Compound & Theory & Remark & Work of separation [J/m²] \\
\hline
NaBr(110) deposited on BaZrO3(110) & ML-r2SCAN+rVV10 & this method failed a lab check & 0.96 \\
Na2S(111) deposited on Ag(100) & ML-r2SCAN+rVV10 & this method failed a lab check & 0.65 \\
C2/m As2Te3(001) on Pmn21 Cu2HgSiS4(010) & ML-r2SCAN+rVV10 & this method failed a lab check & 0.30 \\
Ag4SiO4(111) deposited on InPS4(100) & ML-r2SCAN+rVV10 & this method failed a lab check & 0.79 \\
Ta2B(001) deposited on PmPo(100) & ML-r2SCAN+rVV10 & this method failed a lab check & 2.23 \\
OsSb2(110) deposited on AlB2-type YSi2(11-20) & ML-r2SCAN+rVV10 & this method failed a lab check & 1.47 \\
La2O2S(0001) deposited on BaAgSb(0001), lattice match 2 & ML-r2SCAN+rVV10 & this method failed a lab check & 0.36 \\
AuZn(110) deposited on hexagonal CdS(11-20), lattice match 3 & ML-r2SCAN+rVV10 & this method failed a lab check & 0.90 \\
Ti2C(111) deposited on InSe(0001) [P6_3/mmc] & ML-r2SCAN+rVV10 & this method failed a lab check & 2.40 \\
Fd-3m ZrMo2(110) on I-43d Bi4Ge3O12(110) & ML-r2SCAN+rVV10 & this method failed a lab check & 3.75 \\
rhombohedral LaAlO3(01-12) deposited on SnO(001) & ML-r2SCAN+rVV10 & this method failed a lab check & 0.61 \\
HfIr3(111) deposited on BaPdS2(110) & ML-r2SCAN+rVV10 & this method failed a lab check & 1.89 \\
Ti3O(0001) deposited on CsF(100), lattice match 2 & ML-r2SCAN+rVV10 & this method failed a lab check & 0.80 \\
Fm-3m ScS(100) on Im-3m Cr(100) & ML-r2SCAN+rVV10 & this method failed a lab check & 1.77 \\
Co2B(110) deposited on Pa(110) & ML-r2SCAN+rVV10 & this method failed a lab check & 4.93 \\
Sc2O3(110) deposited on CoSb3(110) & ML-r2SCAN+rVV10 & this method failed a lab check & 0.92 \\
Nd(0001) deposited on Zn(0001) & ML-r2SCAN+rVV10 & this method failed a lab check & 2.29 \\
R-3m RbHoSe2(0001) on Pnma CaTiO3(010) & ML-r2SCAN+rVV10 & this method failed a lab check & 0.37 \\
WN(0001) deposited on cubic TaN(100) & ML-r2SCAN+rVV10 & this method failed a lab check & 4.89 \\
Fm-3m NaCl(100) on Fm-3m HfN(100) & ML-r2SCAN+rVV10 & this method failed a lab check & 0.56 \\
CaMg2Bi2(0001) deposited on AlGaN2(100) [wurtzite (11-20)], lattice match 2 & ML-r2SCAN+rVV10 & this method failed a lab check & 1.35 \\
Sr3SiO5(110) deposited on Mg(10-10) & ML-r2SCAN+rVV10 & this method failed a lab check & 1.12 \\
CeO2(110) deposited on TeO2(100) & ML-r2SCAN+rVV10 & this method failed a lab check & 0.98 \\
MoSi2(001) deposited on BaHI(001) & ML-r2SCAN+rVV10 & this method failed a lab check & 0.35 \\
KYS2(10-14) deposited on Bi2O2Se(103) & ML-r2SCAN+rVV10 & this method failed a lab check & 0.86 \\
Cr3Si(100) deposited on RuAl(100) & ML-r2SCAN+rVV10 & this method failed a lab check & 6.11 \\
Ag(111) deposited on RuIn3(100) & ML-r2SCAN+rVV10 & this method failed a lab check & 1.84 \\
Pt(100) deposited on Sr2SnS4(010) & ML-r2SCAN+rVV10 & this method failed a lab check & 1.65 \\
Bi2Ru2O7(100) deposited on MgAs4(101) & ML-r2SCAN+rVV10 & this method failed a lab check & 1.41 \\
P42/mnm TaO2(110) on R-3m SnSb2Te4(0001) & ML-r2SCAN+rVV10 & this method failed a lab check & 0.46 \\
NdSe(100) deposited on MoSe2(0001), lattice match 2 & ML-r2SCAN+rVV10 & this method failed a lab check & 0.74 \\
Im-3m Na(110) on Pbam Ru5Si3(010) & ML-r2SCAN+rVV10 & this method failed a lab check & 1.55 \\